Estimates for ideal, clean interfaces

With ML-estimated r²SCAN+rVV10, we obtain for the nickel(111)/pentatungsten trisilicide (101) (W5Si3 type) interface (remark: this method has passed no lab check, and failed one on pairs that react) a work of interfacial separation per unit area of 4.36 J/m^2.
With ML-estimated r²SCAN+rVV10, we obtain for Pm-3m FeCo(110) grown on P4/mmm potassium tetrachloropalladate(II) (001) (remark: this method failed a lab check: work of separation) an interface separation energy of 0.31 J/m^2.
Calculations on Cmcm Nb<sub>2</sub>B<sub>3</sub>(010) grown on F-43m cadmium telluride (110) with ML-estimated r²SCAN+rVV10 (remark: this method failed a lab check: work of separation) yield an interface separation energy of 1.92 J/m^2.
Calculations on I4/m Hf<sub>5</sub>Te<sub>4</sub>(100) grown on F-43m cadmium selenide (110) with ML-estimated r²SCAN+rVV10 (remark: this method failed a lab check: work of separation) yield an interface separation energy of 0.38 J/m^2.
With ML-estimated r²SCAN+rVV10, we obtain for P6/mmm NbAu2(10-10) on I41md TaAs(001) an interface separation energy of 4.88 J/m^2.
Calculations on the ruthenium(0001)/nickel germanide (210) (MnP type) interface with ML-estimated r²SCAN+rVV10 (remark: this method has passed no lab check, and failed one on pairs that react) yield a work of interfacial separation per unit area of 3.43 J/m^2.
Calculations on Fm-3m scandium monoselenide (100) grown on P6<sub>3</sub>/mmc ruthenium(10-11) with ML-estimated r²SCAN+rVV10 yield an interface separation energy of 2.61 J/m^2.
Calculations on Fd-3m YNi<sub>2</sub>(111) grown on Fm-3m zirconia(111) with ML-estimated r²SCAN+rVV10 (remark: this method failed a lab check: work of separation) yield an interface separation energy of 1.99 J/m^2.
With ML-estimated r²SCAN+rVV10, we obtain for the lanthanum(111)/B-ended aluminum diboride (0001) (aluminium diboride type) interface (remark: this method has passed no lab check, and failed one on pairs that react) a work of interfacial separation per unit area of 3.74 J/m^2.
Calculations on P-6m2 WC(10-10) on P63mc CuI(0001)B with ML-estimated r²SCAN+rVV10 (remark: this method failed a lab check: work of separation) yield an interface separation energy of 0.41 J/m^2.
With ML-estimated r²SCAN+rVV10, we obtain for Pa-3 palladium diarsenide (110) grown on Im-3m molybdenum(110) an interface separation energy of 3.38 J/m^2.
Calculations on P4<sub>2</sub>/nmc zirconia(100) grown on Pa-3 iron disulfide (100) with ML-estimated r²SCAN+rVV10 yield an interface separation energy of 0.52 J/m^2.
With ML-estimated r²SCAN+rVV10, we obtain for Cmcm Hf<sub>3</sub>AlN(021) grown on R-3m NaScO<sub>2</sub>(0001) (remark: this method failed a lab check: work of separation) an interface separation energy of 0.7 J/m^2.
Calculations on Cmcm ZrGe2(001) on R-3m Bi3Se4(0001) with ML-estimated r²SCAN+rVV10 yield an interface separation energy of 0.94 J/m^2.
Calculations on R-3m thallium antimony telluride (0001) grown on C2/m zinc pyrovanadate (110) with ML-estimated r²SCAN+rVV10 yield an interface separation energy of 0.3 J/m^2.
Calculations on Pm-3m NbIr<sub>3</sub>(110) grown on Fm-3m potassium iodide (110) with ML-estimated r²SCAN+rVV10 (remark: this method failed a lab check: work of separation) yield an interface separation energy of 1.03 J/m^2.
With ML-estimated r²SCAN+rVV10, we obtain for P6<sub>3</sub>/mmc tungsten diboride (0001) grown on Pm-3m YbIn(100) an interface separation energy of 3.32 J/m^2.
With ML-estimated r²SCAN+rVV10, we obtain for Pm-3m CuAu3(100) on Fm-3m TiN(100) an interface separation energy of 1.69 J/m^2.
Calculations on Pm-3m TbHg(111) grown on P6/mmm hafnium diboride (11-20) with ML-estimated r²SCAN+rVV10 yield an interface separation energy of 3.25 J/m^2.
Calculations on Im-3m radium(100) grown on P-3m1 lanthanum oxide (01-11) with ML-estimated r²SCAN+rVV10 (remark: this method failed a lab check: work of separation) yield an interface separation energy of 0.49 J/m^2.
With ML-estimated r²SCAN+rVV10, we obtain for Fm-3m copper(100) grown on Fm-3m yttrium dodecaboride (100) an interface separation energy of 3.04 J/m^2.
Calculations on the gold(001)/TiAl-ended Ti<sub>3</sub>AlN(111) (antiperovskite type) interface with ML-estimated r²SCAN+rVV10 (remark: this method has passed no lab check, and failed one on pairs that react) yield a work of interfacial separation per unit area of 3.83 J/m^2.
Calculations on P-31m ditantalum nitride (0001) grown on R-3m boron suboxide (10-11) with ML-estimated r²SCAN+rVV10 (remark: this method failed a lab check: work of separation) yield an interface separation energy of 4.85 J/m^2.
Calculations on Pm-3m ScAl3(111) on P6/mmm YB2(10-10) with ML-estimated r²SCAN+rVV10 yield an interface separation energy of 3.63 J/m^2.